Surrogate-model predictions for materials that may not exist (not first-principles results).

ML-r2SCAN run on In2Ga3Au5S10 in Pmna finished: m_h* = 1.04 m_e
ML-r²SCAN+rVV10 with HSE06 band edges run on cubic CaS(100) on top of tetragonal MgGeP2(110) finished: VBM of the film relative to the substrate = -0.93 eV